Na3TaO4 [C2/c]
functional: ML-GW (G0W0 from r2SCAN)
predicted band gap: 7.3 eV

KTaCl6 (potassium tantalum chloride) [C2/c, no. 15]
functional: ML-HSE06
predicted band gap: 4.0 eV